Compound & Symmetry & System & Method & Remark & Result \\
\hline
glassy silicon aluminum scandium oxynitride (Al/(Si+Al+Sc) = 0.21, Sc/(Si+Al+Sc) = 0.07, N/(N+O) = 0.2) & - & - & ML-DFT-r2SCAN & a learned potential made the glass & ΔE$_f$ -2.57 eV per atom \\
Sc$_2$Si$_2$O$_7$ (110)–Ir (001) interface & - & - & ML-r²SCAN+rVV10 & this method failed a lab check & ideal work of separation 1.25 J/m² \\
NiPd2Ru & Fm-3m & (211) surface & ML-DFT-r2SCAN & - & surface energy 1.92 J/m² \\
FrCuZrSe$_3$ & P2$_1$/m & - & ML-DFT-r2SCAN & - & modulus of elasticity in shear 17.6 GPa \\